amorphous SiO2/HfO2 gate stack with 50% Gd–50% Y oxide dipole layer
functional: ML-DFT (r2SCAN)
remark: a learned potential made the glass; this method failed a lab check; the HfO2 is largely crystalline
ΔVth: -0.43 V